Surrogate-model predictions

Task: estimate the ML-r2SCAN+rVV10 result for TaN(10-11) [P-6m2] on CoB(110).
Answer: work per unit area to separate the interface into two free surfaces 4.77 J m-2

Task: estimate the ML-r2SCAN+rVV10 result for Nb2GaC(10-10) on Ni3C(10-14).
Answer: work per unit area to separate the interface into two free surfaces 2.64 J m-2

Q: What does ML-r2SCAN+rVV10 give for YSi(010) on InAs(111)A (remark: this method failed a lab check: work of separation)?
A: The work per unit area to separate the interface into two free surfaces is 1.62 J m-2.

Q: What does ML-r2SCAN+rVV10 give for TbZn(110) on Ti2C(110)?
A: The work per unit area to separate the interface into two free surfaces is 3.31 J m-2.

Task: estimate the ML-r2SCAN+rVV10 result for ZnF2(100) on Mg2Si(111).
Answer: work per unit area to separate the interface into two free surfaces 0.96 J m-2

Task: estimate the ML-r2SCAN+rVV10 result for ZnSnP2(110) on SrO2(001).
Answer: work per unit area to separate the interface into two free surfaces 0.61 J m-2

Q: What does ML-r2SCAN+rVV10 give for CuZn(110) on IrO2(110) (rutile structure) (remark: this method has passed no lab check, and failed one on pairs that react)?
A: The reversible work per unit area to separate the interface into two free surfaces is 2.47 J m-2.

Task: estimate the ML-r2SCAN+rVV10 result for TaC(100) on TiB2(0001).
Answer: work per unit area to separate the interface into two free surfaces 4.69 J m-2